Cu4SnZn5 [C2/m] was studied in ML-r²SCAN, where its density of states at the Fermi level equals 0.267 per eV per atom.

O9Sr3Tm4 [R32] was studied in ML-HSE, where its optical reflectivity at photon energies below Eg equals 0.092.

Within ML-r²SCAN, Ag7Ba2In [P-4m2] is found to have an energy of the lowest plasmon mode of 7.4 eV.

NiNpSn2O8 [Cmmm] was studied in ML-r²SCAN+U, where its Debye temperature from the mean phonon frequency equals 681 K.

Ag2O5SbSc [P-1] was studied in ML-r²SCAN, where its phonon free energy at 200 K equals 41.7 meV atom⁻¹.

MnCrNbO6 [P42nm] was studied in ML-HSE, where its estimated smallest valence-to-conduction band separation at the same k-point equals 2.58 eV.

Within ML-r²SCAN, GdCuMgSe3 [P21/m] (at 300 K) is found to have a phonon frequency below which 50% of the heat is carried of 34.7 cm^-1.

Within ML-r²SCAN+U, NiO4Sc2 [P4_122] is found to have a Debye temperature from the mean phonon frequency of 697 K.

AuIrN5NbTi8 [P1] was studied in ML-r²SCAN, where its width of the hyperbolic frequency range equals 0.000 eV.

Within ML-r²SCAN, Al7Au3Y [R-3c] (remark: probably metallic, and in good metals electrons carry most of the heat) is found to have a glass limit of κ_lat of 0.94 W m-1 K-1.

K2MoCl6 [I4/mmm] was studied in ML-r²SCAN+U+rVV10 shifted to the HSE06 gap, where its real part of the refractive index for E ∥ c at 589 nm equals 2.02.

Al2CsF15Ti2 [R-3c] was studied in ML-HSE, where its real part of the refractive index equals 1.436.